Learned estimates of DFT results for possibly hypothetical materials (not calculations)

When Li7Bi3 in P21/m is calculated with ML-r2SCAN, the formation energy is -0.57 eV per atom.

When amorphous silicon-tellurium-sulfur (22 at.% Si, 39 at.% Te and 39 at.% S) is calculated with ML-r²SCAN+D3 (remark: a learned potential made the glass), the estimated gap without tail states is 1.54 eV.

We ran ML-r2SCAN on Zn3Co2 in P-1 and found that its formation energy is 0.01 eV per atom.

We ran ML-r2SCAN on the (211) surface plane of YP in F-43m and found that its ionization energy is 4.16 eV.

When Cr3Pd2 in I4/mmm is calculated with ML-PBEsol+SOC, the phonon-limited resistivity at 300 K is 40.8 μΩ cm.

We ran ML-r2SCAN on the (100) surface of CaTi2Al3Mo2 in Immm and found that its surface energy is 1.64 J/m².

When InAs0.875Sb0.125/In0.1875Ga0.8125Sb on GaAs0.0625Sb0.9375(001) is calculated with ML-HSE06+SOC (remark: this method failed a lab check), the hole barrier from the first layer into the second is -0.52 eV.

We ran ML-HSE06, on the structure from r²SCAN+U on Ni16TiSi15O48 in P1 and found that its electronic permittivity is 3.14.

When Y2CrSe in Cmcm is calculated with ML-r2SCAN, the plasma frequency is 2.05 eV.

We ran ML-r2SCAN on amorphous SiO2/HfO2 with a mixed-oxide dipole layer (75% Ca, 25% Ti) (remark: a learned potential made the glass; this method failed a lab check; the HfO2 is largely crystalline) and found that its threshold shift is -0.660 V.

We ran ML-r²SCAN with HSE06's shift on amorphous Al58Fe21Ca15Ta6 oxide (remark: a learned potential made the glass; this method failed a lab check) and found that its estimated Tauc gap is 4.51 eV.

We ran ML-r2SCAN on the (121) surface of GdLuO3 in Pnma and found that its ionization energy is 5.83 eV.

We ran ML-r2SCAN on the interface between PtY and a-Al2O3 (remark: a learned potential made the glass) and found that its unrelaxed work of separation is 2.43 J/m².

We ran ML-r²SCAN+U on a neutral vanadium vacancy (Vac_V) in Al3VO6 in C2 (V-rich) and found that its formation energy is 5.77 eV.

When the (210) surface plane of ordered TlSbSe0.5S1.5 in P-1 is calculated with ML-r2SCAN, the surface energy is 0.15 J/m².

When Hg14H16As6NiTe4S2 in P-1 is calculated with ML-r²SCAN+rVV10, the electron effective mass is 0.31 electron masses.

When FeRuNi6 in C2/m is calculated with ML-HSE06, the estimated band gap is 0.00 eV.

We ran ML-HSE06 on BaSiGeO5 in Cm and found that its electronic permittivity is 2.92.

We ran ML-r²SCAN+rVV10 on EuBr2 in P21/c and found that its formation energy is -2.31 eV per atom.

When ScOs6As4 in P-6m2 is calculated with ML-r2SCAN, the bulk modulus is 252 GPa.

When NaCl (100) deposited on hexagonal CdSe (10-10) is calculated with ML-r²SCAN+rVV10 with HSE06 band edges, the valence offset (film less substrate) is -2.24 eV.

When the (131) surface plane of TaFe2B in Cmcm is calculated with ML-r2SCAN, the adsorption energy of Cl by r2SCAN is -2.20 eV.

We ran ML-r2SCAN on ordered DyGa0.5Al0.5Se3 in Cm and found that its bulk modulus is 43.4 GPa.

We ran ML-r2SCAN on La2PdAgAu4 in Amm2 and found that its shear modulus is 25.6 GPa.